The material of interest, Hg3Rb2Sn2Te8, has an ML-estimated band gap of 1.1 eV.
The material of interest, ZnSn(BO3)2, has an ML-estimated band gap of 4.4 eV.
The material of interest, DyY2Cl0.9O4F0.1, has an ML-estimated band gap of 5.9 eV.
The material of interest, RbTa(PO4)2, has an ML-estimated band gap of 4.5 eV.
The material of interest, ZnIn2Se1.15Te2.85, has an ML-estimated band gap of 1.4 eV.
The material of interest, Rh1.7In0.3S3, has an ML-estimated band gap of 0.77 eV.
The material of interest, Ta0.05Nb0.95I5 (P-1, No. 2), has an ML-estimated band gap of 1.2 eV.
The material of interest, Zn0.75Mg2.25AsN, has an ML-estimated band gap of 1.3 eV.
The material of interest, O11P2SrTa2, has an ML-estimated band gap of 3.6 eV.
The material of interest, CuBiP2S6, has an ML-estimated band gap of 0.9 eV.
The material of interest, Zn0.1Hg1.9GeSe4, has an ML-estimated band gap of 1.3 eV.
The material of interest, NbBi3Sb2S2O8, has an ML-estimated band gap of 2.0 eV.
The material of interest, K2Gd2P0.2As1.8Se9, has an ML-estimated band gap of 1.4 eV.
The material of interest, Gd0.3Sc1.7Se3, has an ML-estimated band gap of 1.3 eV.
The material of interest, BaCsGaS3, has an ML-estimated band gap of 3.5 eV.
The material of interest, SrBe2Sb2, has an ML-estimated band gap of 0.79 eV.